Estimated by a model fitted to DFT

We ran ML-estimated HSE06 on S on the O sublattice and P occupying one Hf site side by side in HfZrO4 (Pc) (an ordered alloy) and found that its pair binding energy for a Fermi level at the host's own trapped hole's level is 0.98 eV. We ran surrogate HSE06 on interstitial cobalt beside boron on the hafnium site in monoclinic HfO2 (P21/c) and found that its binding energy of the pair in charge state +3 is 1.74 eV. When a complex of a single Li atom replacing Ga and Mo substituting for Ga at nearest-neighbour separation in β-Ga2O3 is calculated with ML-HSE06, the Fermi-level-dependent binding energy at the host's own trapped hole's level is -0.25 eV. When the Li_i-O_i complex in germanium is calculated with ML-predicted HSE06, the neutral-state association energy is 0.38 eV.